Surrogate-model predictions

Calculations on a complex of the O vacancy and a W atom occupying a Sc lattice site in C-type Sc₂O₃ with ML-estimated HSE06 (remark: shallow levels aren't counted) yield a (0/+) level relative to the valence band maximum of 4.53 eV.
With ML-predicted HSE06, we obtain for Li on Al's site next to N on O's site in alpha-Al2O3 (R-3c) (remark: shallow levels aren't counted) a (0/+) level relative to the valence band maximum of 2.13 eV.